La2In7Ga3CoCu18Sn2 [P-1] by ML-r2SCAN -> estimated electronic band gap E_g with SOC included 0.00 eV
CsBiO3 [No. 148] by ML-HSE06 -> estimated electronic band gap E_g with SOC included 2.65 eV
Y5BiSb4 [No. 71] by ML-HSE06 -> estimated electronic band gap E_g with SOC included 0.00 eV
Na6Sr8Ca3U9O42 [No. 7] by ML-r2SCAN -> estimated electronic band gap E_g with SOC included 1.05 eV